Surrogate-model predictions

With ML-predicted HSE06, we obtain for S substituting for O next to interstitial vanadium in beta-gallium oxide [C2/m] (remark: shallow levels aren't counted) a (7+/5+) charge transition level above the VBM of 0.57 eV.

With ML-predicted r2SCAN, we obtain for diffusion of Si-site Mn via Si vacancies in orthorhombic nickel monosilicide [Pnma] a migration barrier of 1.72 eV.

With surrogate HSE06, we obtain for a nearest-neighbor As_Si–Ni_C pair in 4H-silicon carbide (remark: shallow levels aren't counted) a (2+/+) charge transition level above the VBM of 0.61 eV.

Calculations on As on Hf's site next to Y on Hf's site in monoclinic HfO2 [P21/c] with estimated HSE06 yield an association energy ((As_Hf–Y_Hf)[+] formed from As_Hf[+] + Y_Hf[0], positive = bound) of 0.54 eV.

With ML-predicted HSE06, we obtain for a nearest-neighbor V_Cd–O_i pair in zinc-blende cadmium telluride [F-43m] (remark: shallow levels aren't counted) a (+/0) charge transition level above the VBM of 0.12 eV.

Calculations on a nearest-neighbor N_O–Sn_La pair in hexagonal lanthanum oxide [P-3m1] with estimated HSE06 (remark: shallow levels aren't counted) yield a (4+/3+) charge transition level above the VBM of 1.7 eV.

Calculations on Ag on W's site next to Be on W's site in 2H-WSe2 [P63/mmc] with ML-predicted HSE06 yield an association energy (p-type limit, E_F = E_v, positive = bound) of 1.18 eV.

Calculations on interstitial S diffusion in zinc-blende ZnTe [F-43m] (neutral charge state) with surrogate r2SCAN yield a migration barrier of 0.61 eV.

Calculations on a nearest-neighbor Zn_Ge–V_Si pair in zinc-blende SiGe (an ordered alloy) with estimated HSE06 yield an association energy (n-type limit, E_F = E_c, positive = bound) of -0.21 eV.

With ML-estimated HSE06, we obtain for a nearest-neighbor F_S–H_i pair in 2H-tungsten disulfide an association energy ((F_S–H_i)[-] formed from F_S[0] + H_i[-], positive = bound) of 1.16 eV.

Calculations on a nearest-neighbor Nb_Zn–H_i pair in IGZO [P2/m] (an ordered alloy) with estimated HSE06 (remark: shallow levels aren't counted) yield a (3+/2+) charge transition level above the VBM of 2.29 eV.

With ML-estimated HSE06, we obtain for a nearest-neighbor Ga_O–N_i pair in rutile titanium dioxide [P42/mnm] (remark: shallow levels aren't counted) a (2+/0) charge transition level above the VBM of 2.35 eV.

Calculations on a nearest-neighbor C_N–Li_Si pair in disilicon dinitride oxide [Cmc21] with estimated HSE06 (remark: shallow levels aren't counted) yield a (0/-) charge transition level above the VBM of 1.98 eV.

With estimated HSE06, we obtain for a nearest-neighbor Na_Mg–Ni_i pair in magnesium oxide [Fm-3m] an association energy (p-type limit, E_F = E_v, positive = bound) of 1.32 eV.

With ML-estimated HSE06, we obtain for a nearest-neighbor Ga_O–Sc_Sr pair in tetragonal strontium titanate [I4/mcm] (remark: shallow levels aren't counted) a (+/0) charge transition level below the CBM of 0.92 eV.

With ML-estimated HSE06, we obtain for a nearest-neighbor Li_Ge–S_O pair in hexagonal germanium dioxide (remark: shallow levels aren't counted) a (3+/2+) charge transition level below the CBM of 4.16 eV.

Calculations on Mo on Sn's site next to interstitial Mn in α-SnO [P4/nmm] with ML-predicted HSE06 yield an association energy ((Mo_Sn–Mn_i)[2+] formed from Mo_Sn[+] + Mn_i[+], positive = bound) of 0.36 eV.

Calculations on a nearest-neighbor Zr_Al–Fe_i pair in θ-alumina [C2/m] with ML-predicted HSE06 (remark: shallow levels aren't counted) yield a (2+/+) charge transition level above the VBM of 3.44 eV.

Calculations on Y on B's site next to Zn on B's site in h-BN [P63/mmc] with surrogate HSE06 yield an association energy (p-type limit, E_F = E_v, positive = bound) of 0.84 eV.

With ML-HSE06, we obtain for a nearest-neighbor La_Ga–Sn_Ga pair in wurtzite gallium nitride [P63mc] an association energy ((La_Ga–Sn_Ga)[+] formed from La_Ga[0] + Sn_Ga[+], positive = bound) of 0 eV.

With ML-estimated HSE06, we obtain for a nearest-neighbor Nb_Hf–Si_Hf pair in hafnium silicate [I41/amd] an association energy ((Nb_Hf–Si_Hf)[2+] formed from Nb_Hf[+] + Si_Hf[+], positive = bound) of -0.16 eV.

Calculations on a nearest-neighbor Ta_In–F_i pair in c-indium oxide with ML-estimated HSE06 yield an association energy ((Ta_In–F_i)[2+] formed from Ta_In[2+] + F_i[0], positive = bound) of 0.31 eV.

With ML-HSE06, we obtain for C on O's site next to Si on O's site in wurtzite ZnO [P63mc] (remark: shallow levels aren't counted) a (3+/2+) charge transition level below the CBM of 1.83 eV.

Calculations on a nearest-neighbor Y_Si–V_Si pair in α-quartz silica [P3221] with ML-predicted HSE06 yield an association energy ((Y_Si–V_Si)[5-] formed from Y_Si[-] + V_Si[4-], positive = bound) of -0.88 eV.

Calculations on interstitial N next to interstitial vanadium in c-silicon with ML-HSE06 yield an association energy (neutral pair from neutral constituents, positive = bound) of 2.41 eV.

Calculations on a nearest-neighbor As_O–In_La pair in rhombohedral lanthanum aluminate with ML-estimated HSE06 yield an association energy ((As_O–In_La)[7+] formed from As_O[7+] + In_La[0], positive = bound) of 0.87 eV.

With surrogate HSE06, we obtain for a nearest-neighbor Cl_S–Li_i pair in zinc-blende ZnS (remark: shallow levels aren't counted) a (2+/0) charge transition level above the VBM of 2.57 eV.

With estimated HSE06, we obtain for a nearest-neighbor Mg_Al–Mn_Al pair in wurtzite aluminum nitride [P63mc] an association energy (p-type limit, E_F = E_v, positive = bound) of 0.43 eV.

Calculations on a nearest-neighbor Na_i–O_i pair in beta-silicon nitride [P63/m] with ML-predicted HSE06 yield an association energy ((Na_i–O_i)[+] formed from Na_i[+] + O_i[0], positive = bound) of 0.55 eV.

Calculations on a nearest-neighbor F_O–In_Zr pair in monoclinic zirconia with ML-estimated HSE06 yield an association energy ((F_O–In_Zr)[2-] formed from F_O[0] + In_Zr[-] + e⁻, positive = bound) of 0.75 eV.

With surrogate HSE06, we obtain for P on Ge's site next to interstitial N in diamond-cubic Ge [Fd-3m] an association energy ((P_Ge–N_i)[0] formed from P_Ge[+] + N_i[-], positive = bound) of 0.91 eV.

Calculations on a nearest-neighbor Ge_Sc–I_O pair in cubic scandium oxide [Ia-3] with surrogate HSE06 yield an association energy ((Ge_Sc–I_O)[2-] formed from Ge_Sc[-] + I_O[-], positive = bound) of 1.49 eV.